At the ML-r2SCAN with hybrid band edges level, a-Si<sub>0.8</sub>Er<sub>0.2</sub>O<sub>1.9</sub> on 4H-SiC (remark: a learned potential made the glass; this method failed a lab check; 4f levels left out) shows a CBO (Si<sub>0.8</sub>Er<sub>0.2</sub>O<sub>1.9</sub> relative to 4H-SiC) of 2.35 eV.
According to ML-r2SCAN with hybrid band edges, a-Fe<sub>0.8</sub>Ta<sub>0.2</sub>O<sub>1.7</sub> on silicon (remark: a learned potential made the glass; this method failed a lab check) has a CBO (Fe<sub>0.8</sub>Ta<sub>0.2</sub>O<sub>1.7</sub> relative to Si) of 0.64 eV.
At the ML-r2SCAN with hybrid band edges level, amorphous Ge0.9In0.1O1.55 on InGaAs2 (remark: a learned potential made the glass; this method failed a lab check) shows a CBO (Ge<sub>0.9</sub>In<sub>0.1</sub>O<sub>1.55</sub> relative to InGaAs<sub>2</sub>) of 1.15 eV.
At the ML-r2SCAN with hybrid band edges level, a-Ta<sub>0.8</sub>Si<sub>0.2</sub>O<sub>1.6</sub> on single-layer tungsten diselenide (remark: a learned potential made the glass; this method failed a lab check) shows a CBO (Ta<sub>0.8</sub>Si<sub>0.2</sub>O<sub>1.6</sub> relative to WSe<sub>2</sub>) of 0.54 eV.
At the ML-r2SCAN with hybrid band edges level, a-Er<sub>2</sub>Si<sub>2</sub>O<sub>7</sub> on gallium arsenide (remark: a learned potential made the glass; this method failed a lab check; 4f levels left out) shows a CBO (Er<sub>2</sub>Si<sub>2</sub>O<sub>7</sub> relative to GaAs) of 2.78 eV.
At the ML-r2SCAN with hybrid band edges level, a-Ge<sub>0.6</sub>Er<sub>0.4</sub>O<sub>1.8</sub> on gallium nitride (remark: a learned potential made the glass; this method failed a lab check; 4f levels left out) shows a CBO (Ge<sub>0.6</sub>Er<sub>0.4</sub>O<sub>1.8</sub> relative to GaN) of 1.27 eV.
At the ML-r2SCAN with hybrid band edges level, a-La<sub>0.7</sub>P<sub>0.3</sub>O<sub>1.8</sub> on indium phosphide (remark: a learned potential made the glass; this method failed a lab check) shows a CBO (La<sub>0.7</sub>P<sub>0.3</sub>O<sub>1.8</sub> relative to InP) of 3.32 eV.
According to ML-r2SCAN with hybrid band edges, a-Lu<sub>2</sub>Zr<sub>2</sub>O<sub>7</sub> on silicon (remark: a learned potential made the glass; this method failed a lab check) has a CBO (Lu<sub>2</sub>Zr<sub>2</sub>O<sub>7</sub> relative to Si) of 1.55 eV.
According to ML-r2SCAN with hybrid band edges, a-Lu<sub>0.7</sub>Si<sub>0.3</sub>O<sub>1.65</sub> on single-layer tungsten diselenide (remark: a learned potential made the glass; this method failed a lab check) has a CBO (Lu<sub>0.7</sub>Si<sub>0.3</sub>O<sub>1.65</sub> relative to WSe<sub>2</sub>) of 2.21 eV.
At the ML-r2SCAN with hybrid band edges level, amorphous Sm0.8B0.2O1.5 on monolayer MoS2 (remark: a learned potential made the glass; this method failed a lab check; 4f levels left out) shows a CBO (Sm<sub>0.8</sub>B<sub>0.2</sub>O<sub>1.5</sub> relative to MoS<sub>2</sub>) of 3.47 eV.
According to ML-r2SCAN with hybrid band edges, a-Al<sub>0.7</sub>Zn<sub>0.3</sub>O<sub>1.35</sub> on single-layer molybdenum ditelluride (remark: a learned potential made the glass; this method failed a lab check) has a CBO (Al<sub>0.7</sub>Zn<sub>0.3</sub>O<sub>1.35</sub> relative to MoTe<sub>2</sub>) of 1.10 eV.
According to ML-r2SCAN with hybrid band edges, a-Si<sub>0.9</sub>Hf<sub>0.1</sub>O<sub>2</sub> on single-layer tungsten diselenide (remark: a learned potential made the glass; this method failed a lab check) has a CBO (Si<sub>0.9</sub>Hf<sub>0.1</sub>O<sub>2</sub> relative to WSe<sub>2</sub>) of 2.30 eV.
According to ML-r2SCAN with hybrid band edges, amorphous Ti0.8Si0.2O1.71As0.19 on 4H-SiC (remark: a learned potential made the glass; this method failed a lab check) has a CBO (Ti<sub>0.8</sub>Si<sub>0.2</sub>O<sub>1.71</sub>As<sub>0.19</sub> relative to 4H-SiC) of -0.01 eV.
According to ML-r2SCAN with hybrid band edges, a-Ga<sub>0.6</sub>Zn<sub>0.4</sub>O<sub>0.79</sub>N<sub>0.34</sub> on silicon (remark: a learned potential made the glass; this method failed a lab check) has a CBO (Ga<sub>0.6</sub>Zn<sub>0.4</sub>O<sub>0.79</sub>N<sub>0.34</sub> relative to Si) of -0.68 eV.
At the ML-r2SCAN with hybrid band edges level, a-Ga<sub>0.8</sub>Sr<sub>0.2</sub>O<sub>1.02</sub>N<sub>0.25</sub> on 4H-SiC (remark: a learned potential made the glass; this method failed a lab check) shows a CBO (Ga<sub>0.8</sub>Sr<sub>0.2</sub>O<sub>1.02</sub>N<sub>0.25</sub> relative to 4H-SiC) of -0.87 eV.
According to ML-r2SCAN with hybrid band edges, a-TaO<sub>1.52</sub>P<sub>0.65</sub> on gallium nitride (remark: a learned potential made the glass; this method failed a lab check) has a CBO (Ta<sub>1</sub>O<sub>1.52</sub>P<sub>0.65</sub> relative to GaN) of 0.85 eV.
According to ML-r2SCAN with hybrid band edges, amorphous Ga0.6Al0.4O1.5 on 4H-SiC (remark: a learned potential made the glass; this method failed a lab check) has a CBO (Ga<sub>0.6</sub>Al<sub>0.4</sub>O<sub>1.5</sub> relative to 4H-SiC) of -0.46 eV.
At the ML-r2SCAN with hybrid band edges level, a-Si<sub>0.6</sub>Nb<sub>0.4</sub>O<sub>2.2</sub> on single-layer tungsten diselenide (remark: a learned potential made the glass; this method failed a lab check) shows a CBO (Si<sub>0.6</sub>Nb<sub>0.4</sub>O<sub>2.2</sub> relative to WSe<sub>2</sub>) of 0.15 eV.
According to ML-r2SCAN with hybrid band edges, a-Be<sub>0.8</sub>Dy<sub>0.2</sub>O<sub>1.9</sub> on gallium nitride (remark: a learned potential made the glass; this method failed a lab check; 4f levels left out) has a CBO (Be<sub>0.8</sub>Dy<sub>0.2</sub>O<sub>1.9</sub> relative to GaN) of 2.79 eV.
At the ML-r2SCAN with hybrid band edges level, a-Y<sub>0.9</sub>Ba<sub>0.1</sub>O<sub>1.45</sub> on gallium nitride (remark: a learned potential made the glass; this method failed a lab check) shows a CBO (Y<sub>0.9</sub>Ba<sub>0.1</sub>O<sub>1.45</sub> relative to GaN) of 1.42 eV.
According to ML-r2SCAN with hybrid band edges, amorphous Al2S3 on monolayer MoTe2 (remark: a learned potential made the glass; this method failed a lab check) has a CBO (Al<sub>2</sub>S<sub>3</sub> relative to MoTe<sub>2</sub>) of 1.11 eV.
According to ML-r2SCAN with hybrid band edges, amorphous Sr0.6Ta0.4O1.6 on Si3Ge (remark: a learned potential made the glass; this method failed a lab check) has a CBO (Sr<sub>0.6</sub>Ta<sub>0.4</sub>O<sub>1.6</sub> relative to Si<sub>3</sub>Ge) of 1.63 eV.
According to ML-r2SCAN with hybrid band edges, a-Sm<sub>0.8</sub>Al<sub>0.2</sub>O<sub>1.5</sub> on 4H-SiC (remark: a learned potential made the glass; this method failed a lab check; 4f levels left out) has a CBO (Sm<sub>0.8</sub>Al<sub>0.2</sub>O<sub>1.5</sub> relative to 4H-SiC) of 0.16 eV.
At the ML-r2SCAN with hybrid band edges level, amorphous B0.8Lu0.2O1.5 on Si (remark: a learned potential made the glass; this method failed a lab check) shows a CBO (B<sub>0.8</sub>Lu<sub>0.2</sub>O<sub>1.5</sub> relative to Si) of 2.81 eV.